{"compound": "yttrium molybdenum carbide (YMoC₂)", "space_group": "Pnma, No. 62", "system": "(102) surface plane", "method": "ML-r²SCAN", "vacuum work function [eV]": 3.24}
{"compound": "PbTiO₃/SrHf₀.₂₅Zr₀.₇₅O₃ heterojunction on SrTiO₃(001)", "method": "an ML model of a dielectric-dependent hybrid+SOC", "remark": "this method failed a lab check", "CBM of the second layer relative to the first layer [eV]": 2.06}
{"compound": "strontium nickel copper silicide (SrNiCuSi₂)", "space_group": "I4̄m2, No. 119", "method": "ML-r²SCAN", "plasma energy ħω_p [eV]": 5.34}
{"compound": "Ti (0001)/Li₂O (111) interface", "method": "ML-r2SCAN+rVV10 with HSE06 band edges", "electron injection barrier [eV]": 3.52}
{"compound": "cyclotriborazane (B₃N₃H₁₂)", "system": "(100) surface plane", "method": "ML-r²SCAN", "valence band maximum below the vacuum level [eV]": 6.68}
{"compound": "glassy W₀.₁₆Ge₀.₄₄P₀.₀₄Se₀.₃₆", "method": "ML-r2SCAN+rVV10", "remark": "a learned potential made the glass", "Young's modulus (Y) [GPa]": 48.2}
{"compound": "Sc(101̄1)", "space_group": "P6₃/mmc, No. 194", "method": "ML-r²SCAN", "surface energy [J m⁻²]": 1.33}
{"compound": "glassy SiTaOxNy (Si:Ta = 65:35, O:N = 71:29)", "method": "an ML model of a learned potential", "ρ [g/cm^3]": 4.41}
{"compound": "amorphous As17Si14Se38S31", "method": "ML-r2SCAN+D3", "remark": "a learned potential made the glass", "predicted electronic gap not counting tail states [eV]": 2.11}
{"compound": "Si12H16F6N2O4Mo2", "space_group": "P-1", "method": "ML-r2SCAN+rVV10", "predicted energy band gap [eV]": 2.26}
{"compound": "Na2Si4O9", "space_group": "P63/m", "method": "ML-r2SCAN+rVV10", "E_form [eV per atom]": -2.87}
{"compound": "Hf-Sc-Ga-Pd compound Hf₄Sc₂Ga₅Pd₃", "space_group": "P4/mbm, No. 127", "method": "ML-r²SCAN", "predicted energy band gap [eV]": 0.00}
{"compound": "HfO₂ (110) [Fm3̄m] covered by PaN (110) [Fm3̄m]", "method": "ML-r2SCAN+rVV10", "remark": "this method failed a lab check", "work of separation W_sep [J m⁻²]": 2.33}
{"compound": "BeCl2", "space_group": "P42/nmc", "method": "ML-r2SCAN and r2SCAN+rVV10", "low-frequency dielectric constant": 4.40}
{"compound": "GaAs (111)B [F4̄3m] with a RbNdSe₂ (0001) [R3̄m] overlayer, lattice match 2", "method": "ML-r2SCAN+rVV10 with HSE06 band edges", "remark": "4f levels left out", "VBM of the film relative to the substrate [eV]": -1.15}
{"compound": "strontium nickel palladium oxide (Sr₃Ni₃PdO₈)", "space_group": "R3̄m, No. 166", "method": "ML-HSE", "predicted energy band gap [eV]": 2.87}
{"compound": "ZrSi2", "space_group": "P6222", "system": "Si and Zr on each other's sites, charge: 0", "method": "ML-r²SCAN", "total energy change on exchanging the positions of two nearby atoms [eV]": 3.93}
{"compound": "lead niobium oxide (Pb₂Nb₃O₁₀)", "space_group": "Cm, No. 8", "system": "(010) surface plane", "method": "ML-r²SCAN", "vacuum work function [eV]": 5.72}
{"compound": "Sb₂Te₃ (0001) [R3̄m] with an AlF₃ (112̄0) [R3̄c] overlayer", "method": "ML-r2SCAN+rVV10 with HSE06 band edges", "VBM of the film relative to the substrate [eV]": -7.25}
{"compound": "ordered Ba₀.₅Sr₃.₅MoO₇", "space_group": "C2/c, No. 15", "method": "ML-HSE", "predicted energy band gap [eV]": 3.54}
{"compound": "glassy B₀.₄Zn₀.₃₉W₀.₂₁O₁.₆₂", "method": "ML-r2SCAN with HSE06's shift", "remark": "a learned potential made the glass; this method failed a lab check", "predicted optical gap E_opt from Tauc extrapolation [eV]": 4.45}
{"compound": "AlAs (001) with a Pd₃P overlayer", "method": "ML-r2SCAN with HSE06 band edges", "remark": "this method failed a lab check", "electron injection barrier [eV]": 0.94}
{"compound": "ML WS₂/Mo (100)", "method": "ML-r2SCAN+rVV10", "unrelaxed work of separation W_sep [J m⁻²]": 1.90}
{"compound": "yttrium molybdenum oxide (Y₂Mo₃O₁₂)", "space_group": "Pba2, No. 32", "system": "N substitutional on O", "method": "an ML model of the study of a defect (r2SCAN, against HSE06's band edges)", "remark": "further charges may be stable", "ΔE_f of the defect at midgap under optimal growth conditions for its formation [eV]": 3.38}
{"compound": "Cd₂GeBr₆", "space_group": "P3̄1m, No. 162", "method": "ML-HSE", "predicted energy band gap [eV]": 3.28}
{"compound": "YPt₂ (100) [Fd3̄m]/Mg₂NF (101) [I4₁/amd] stack", "method": "ML-r2SCAN+rVV10 with HSE06 band edges", "remark": "this method failed a lab check", "electron injection barrier [eV]": 1.53}
{"compound": "In2Ni4Pd4Se", "space_group": "R3m", "method": "ML-r²SCAN", "plasma energy ħω_p [eV]": 3.07}
{"compound": "CeCr2IO8", "space_group": "Cmmm", "system": "O migration by the vacancy mechanism, path: the easiest", "method": "ML-r2SCAN on a learned potential's paths", "diffusion barrier [eV]": 1.04}
{"compound": "ML ZrS₃/Ta₂Se", "method": "ML-r2SCAN+rVV10 with HSE06 band edges", "remark": "this method failed a lab check", "electron injection barrier [eV]": 0.09}
{"compound": "glassy Al₀.₆₅Zr₀.₁₈La₀.₁₇O₁.₅₉", "method": "ML-r2SCAN+rVV10", "remark": "a learned potential made the glass", "per-atom formation energy [eV per atom]": -3.42}
{"compound": "Al3Ga on amorphous Al2O3 with 4.5 O/nm² between them", "method": "ML-r²SCAN", "remark": "a learned potential made the glass", "unrelaxed work of separation [J m⁻²]": 2.64}
{"compound": "C₁₂H₁₄MoO₃Si", "space_group": "P1̄, No. 2", "method": "ML-r²SCAN", "optical permittivity ε_opt": 2.98}